Machine-learning estimates for materials that may not exist (not simulated directly):

With ML-r2SCAN with HSE06 band edges, we obtain for chromium monoboride/cadmium telluride (001) (remark: this method failed a lab check) an n-SBH of 0.4 eV. With ML-r2SCAN with HSE06 band edges, we obtain for HfNi₂Si₂/gallium nitride (0001̄) (remark: this method failed a lab check) an n-SBH of 0.2 eV. Calculations on Ni3Sn4 on Ge(001) with ML-r2SCAN with HSE06 band edges (remark: this method failed a lab check) yield an n-SBH of 0.6 eV. With ML-r2SCAN with HSE06 band edges, we obtain for CuAl/InGaP₂ (001) (remark: this method failed a lab check) an n-SBH of 0.8 eV. Calculations on osmium diboride/zinc selenide (001) with ML-r2SCAN with HSE06 band edges (remark: this method failed a lab check) yield an n-SBH of 1.1 eV. Calculations on AuCu/O-terminated diamond (100) with ML-r2SCAN with HSE06 band edges (remark: this method failed a lab check) yield an n-SBH of 2.8 eV. Calculations on tetraberyllium boride/zinc telluride (110) with ML-r2SCAN with HSE06 band edges (remark: this method failed a lab check) yield an n-SBH of 0.8 eV. Calculations on HfH2 on Ge(110) with ML-r2SCAN with HSE06 band edges (remark: this method failed a lab check) yield an n-SBH of 0.5 eV.